an ML model of a dielectric-dependent hybrid + spin-orbit coupling gives the Sr0.5Pb0.5TiO3/SrSn0.5Ti0.5O3 heterojunction, strained to KNbO3 (001) (remark: this method failed a lab check) a conduction band offset of SrSn0.5Ti0.5O3 with respect to Sr0.5Pb0.5TiO3 of 1.3 eV.
an ML model of a dielectric-dependent hybrid + spin-orbit coupling predicts that the KNbO3/PbHf0.75Ti0.25O3 heterojunction, strained to BaHf0.75Ge0.25O3 (001) (remark: this method failed a lab check) has a conduction band offset of PbHf0.75Ti0.25O3 with respect to KNbO3 of 1.1 eV.